This document contains no calculations or measurements, only machine-learned estimates of what each named method would give. Some random noise has been added.

Method: surrogate r2SCAN; property: bulk-to-interface segregation energy; structure: CoSi on Ge(001) with substitutional Be at the interface (remark: an idealized interface); value: -0.9 eV.
Evaluating the association energy (energy released on pairing, with all species neutral) for the 1NN complex of the Fe_i defect with a single Cu interstitial in SiGe, ordered as zinc blende (the real alloy is random) with surrogate HSE06 gives 0.7 eV.
In the surrogate r2SCAN description of Be occupying one Si site at the boundary between Si(110) and a film of YPt2 (remark: an idealized interface), the solute segregation energy (energy with the dopant at its preferred interface site less that with it in the semiconductor) is -1.88 eV.
Within the surrogate HSE06 approximation, the defect-pair binding energy for a single Zr atom replacing Al adjacent to one Ti atom in an interstitial position in θ-Al2O3 (remark: all defects neutral) takes the value 0.0 eV.
The pairing energy (isolated neutral defects minus neutral pair, positive if bound) obtained with surrogate HSE06 for Mg on the Ge sublattice and Sr on the Ge sublattice on neighbouring sites in Ge is 2.2 eV.
For the work of adhesion (energy per area to part the interface into relaxed surfaces, leaving the impurity where the energy is lower) for NiAl(110) on ThO2(111) (fluorite structure) with O at an areal density of 5.3 nm^-2 where the two meet (remark: not checked against measurements), the surrogate r2SCAN value is 0.9 J/m².
The pair binding energy that surrogate HSE06 assigns to an extra Ti atom between lattice sites in the first coordination shell of the Si_La substitutional defect in rhombohedral LaAlO3 (remark: all defects neutral) is 5.4 eV.
The surrogate HSE06 prediction for the total binding energy (fully separated minus clustered, neutral charge states throughout) of a monovacancy with two Zn and one Mg substituted in its first shell in Ge is 3.18 eV.
The surrogate r2SCAN value of the relaxed separation work for the CuAu(101)/molybdenum disilicide-type WSi2(101) stack with B at a dose of 1.2e15 cm^-2 between the layers (remark: not checked against measurements) is 1.79 J/m2.
